Estimates, from a fitted model

Columns: ML-estimated lattice constant a [nm]; ML-estimated bulk modulus [GPa]
Cd12Ge17(Al4O29)2 (P-4) 0.97, 140
InLiMo3O8 (P3m1) 0.558, 150
AgCd2GaSe4 (I-42m) 0.603, 51
Eu4InOs (F-43m) 1.11, 37
Sm6SO12 (R-3) 0.99, 150
Ti0.82In0.18 (P63/mmc) 0.535, 110
HfFeI6 (P-31c) 0.74, 13
ZnSn3N (Pm-3m) 0.459, 60